Estimates, from a fitted model

# ML-estimated volume per atom [Å³]; ML-estimated incompressibility [GPa]; ML-estimated heat conductivity [W/(m K)]; ML-estimated heat of formation [eV atom⁻¹]; ML-estimated θ_D [K]
Cu1 O1 P1 W1, 12.57 187 9.3 -0.84 330
Ba1 Pb5 Pt2, 26.4 61 10.0 -0.41 140
As4 Br1 Li1 S6, 23.1 20.3 1.18 -0.40 210
Y2AsH5C6S2, 13.52 30.7 2.74 -0.42 310
La0.7Y0.3AlO3, 10.82 191 5.4 -3.73 600
H2 Ir1 O9 S2 Sr1 (#11), 11.80 54 1.95 -1.66 330
SrZr2O5Br4H6, 16.74 23.1 1.42 -1.92 230
Ag1 Eu1 Ge1 O4, 14.07 102 2.95 -2.15 300
Cu1 O8 Sb1 W2, 12.58 87 1.77 -1.82 330
Cs3 H2 K1 O13 V4, 17.32 25.7 1.16 -2.23 230
In1 Si1 V1, 16.81 107 5.8 -0.22 390
Mg1 Ru2, 15.29 181 19.0 -0.01 340
Ba7 H12 I2, 21.4 27.2 1.68 -0.89 230
Ga1 Sm1, 25.2 63 9.3 -0.70 280
H4PbC2Se3SF, 16.93 17.0 0.84 -0.24 180
C4H7OS2IBr, 14.59 9.7 1.12 -0.15 190
O5 Sr1 Te1 Zn1, 13.28 109 2.19 -2.02 390
La3Pb7, 30.5 50.0 11.7 -0.61 150
Cd1 Cl3 K1 O6, 16.89 23.9 1.25 -0.57 220
O7 Ta2 Zn2, 12.18 144 2.36 -2.61 410
Mn4 Na5 O20 P3 S2, 11.98 70 1.74 -2.29 470
H1 Ho1 O9 Rb1 Ta2 V1, 12.69 111 1.80 -2.91 380
RbSmZnTe3, 34.8 21.5 0.87 -1.24 150
Li2TiSi3H2O10, 10.80 61 2.54 -2.68 580